These calculated values have been blurred a little, so none is exact.

The approximate DFT-r2SCAN prediction for the ΔE_seg (bulk Si → interface) of Se in place of Ge or Si at the interface of Si0.5Ge0.5 on Si(001) (0.84×10¹⁴ per cm²) (remark: the alloy is an ordered stand-in) is about -0.07 eV.
With exchange and correlation described by approximate DFT-r2SCAN, the ΔE_seg (bulk Si → interface) for the Br interstitial at the interface between the Si layer and the underlying Si0.75Ge0.25(001) (0.83×10¹⁴ cm⁻²) (remark: the alloy is an ordered stand-in) is about -0.05 eV.
What does approximate DFT-r2SCAN give for the ΔE_seg (bulk Si → interface) of substitutional Sn on Ge or Si sites at the Si0.5Ge0.5/Si(111) interface (1.95×10¹⁴ cm⁻²) (remark: the alloy is an ordered stand-in)? about 0.0 eV.
Within approximate DFT-r2SCAN, the ΔE_seg (bulk Si → interface) for Al in place of Ge or Si at the interface of Si0.5Ge0.5 on Si(001) (1.69×10¹⁴ per cm²) (remark: the alloy is an ordered stand-in) comes to about -0.3 eV.
Result for the GaAs/Ge(001) heterojunction with Sn replacing an interfacial Ge atom (0.78×10¹⁴ cm⁻²), approximate DFT-r2SCAN level, ΔE_seg (bulk Ge → interface): -0.2 eV.
[approximate DFT-HSE06] The energy of segregation to the interface from within InP for Sb in place of As or P at the interface of In0.5Ga0.5As on InP(001) (1.43×10¹⁴ per cm²) is -0.12 eV.
Going by approximate DFT-HSE06, the energy of segregation to the interface from within GaAs for Al0.25Ga0.75As on (001) GaAs with Se substitution for As at the interface (1.56×10¹⁴ cm⁻²) should be 0.0 eV.
The value we adopt for the approximate DFT-HSE06 energy of segregation to the interface from within GaN of Al0.25Ga0.75N on (0001) GaN with S substitution for N at the interface (2.85×10¹⁴ cm⁻²) is 0.0 eV.
